{"formula": "PtSe2 (0001) contact on BaBiO3 (10-1)", "xc": "ML-r2SCAN+rVV10 with HSE06 band edges", "remark": "this method failed a lab check", "electron barrier [eV]": 0.02}
{"formula": "MnTiO3 (0001)/SiO2 (100) [P43212]", "xc": "ML-r2SCAN+rVV10 with HSE06 band edges", "valence offset (film less substrate) [eV]": 2.36}
{"formula": "ZrIr2/4H-SiC (000-1) Schottky contact", "xc": "ML-DFT-r2SCAN", "interface energy [J/m²]": 1.20}
{"formula": "Ta3Tc–amorphous Al2O3 interface, with 4.5 interfacial O atoms per nm²", "xc": "ML-DFT-r2SCAN", "remark": "a learned potential made the glass; this method failed a lab check", "effective work function [eV]": 4.17}
{"formula": "V2Be3Si", "sg": "P63/mmc", "xc": "ML-DFT-r2SCAN", "energy of formation [eV per atom]": -0.43}
{"formula": "MoNb3Al2C2", "sg": "P3m1", "case": "neutral C vacancy, C-rich", "xc": "ML-DFT-r2SCAN", "defect formation energy [eV]": 1.47}
{"formula": "crystalline Rh3HfN4–amorphous ZrO2 interface, with 7 interfacial O atoms per nm²", "xc": "ML-DFT-r2SCAN", "remark": "a learned potential made the glass", "unrelaxed work of separation [J/m²]": 3.35}
{"formula": "amorphous Si0.81Ta0.19O2.095", "xc": "an ML model of a learned potential", "density [g/cm³]": 3.12}